HfTeS4 in bilayer form was studied in ML-r²SCAN+rVV10 (remark: this method failed a lab check), where its work of separation equals 0.256 J m⁻².
Within ML-r²SCAN+rVV10, AgGaP2Te6 in bilayer form (remark: this method failed a lab check) is found to have a work of separation of 0.297 J m⁻².
Within ML-r²SCAN+rVV10, MgIn2Te4 in bilayer form (remark: this method failed a lab check) is found to have a work of separation of 0.241 J m⁻².
Within ML-r²SCAN+rVV10, InGeTe3 in bilayer form (remark: this method failed a lab check) is found to have a work of separation of 0.264 J m⁻².
Within ML-r²SCAN+rVV10, NbTcTe4 in bilayer form (remark: this method failed a lab check) is found to have a work of separation of 0.348 J m⁻².
Ca(OH)2 in bilayer form was studied in ML-r²SCAN+rVV10 (remark: this method failed a lab check), where its work of separation equals 0.461 J m⁻².
Within ML-r²SCAN+rVV10, LaSe3 in bilayer form (remark: this method failed a lab check) is found to have a work of separation of 0.343 J m⁻².
Within ML-r²SCAN+rVV10, bilayer NbNi2Te2 (remark: this method failed a lab check) is found to have a work of separation of 0.376 J m⁻².